Surrogate-model predictions:

ML-r²SCAN gives the (100) surface plane of In$_{2}$AgLa (space group Cmcm) a vacuum work function of 3.79 eV.